Machine-learning estimates, not calculations

We ran ML-predicted r2SCAN+rVV10 on a tetragonal TiAl(110)/rhombohedral BaTiO3(11-20) stack (remark: this method failed a lab check: work of separation) and found that its work of separation is 1.58 J m⁻².

We ran ML-predicted r2SCAN+rVV10 on an orthorhombic Pd3Te2(110)/cubic GaAs(111)A stack (remark: this method failed a lab check: work of separation) and found that its work of separation is 1.62 J m⁻².

When P63/mmc AuSn(0001) on Fd-3m HfMo2(100) is calculated with ML-predicted r2SCAN+rVV10, the work of separation is 3.82 J m⁻².

When an orthorhombic Sr2SnS4(010)/monoclinic HfSe3(10-1) stack is calculated with ML-predicted r2SCAN+rVV10, the work of separation is 0.42 J m⁻².

When a cubic Mo3Ga(110)/tetragonal AlInAs2(112) [zincblende (110)] stack is calculated with ML-predicted r2SCAN+rVV10 (remark: this method failed a lab check: work of separation), the work of separation is 2.99 J m⁻².

When a cubic PaN(111)/cubic Au(111) stack is calculated with ML-predicted r2SCAN+rVV10, the work of separation is 3.59 J m⁻².

We ran ML-predicted r2SCAN+rVV10 on a cubic YZn(100)/tetragonal SnO2(100) stack (remark: this method failed a lab check: work of separation) and found that its work of separation is 4.81 J m⁻².

We ran ML-predicted r2SCAN+rVV10 on a cubic PdCu3(110)/orthorhombic BeSiN2(010) stack (remark: this method failed a lab check: work of separation) and found that its work of separation is 2.1 J m⁻².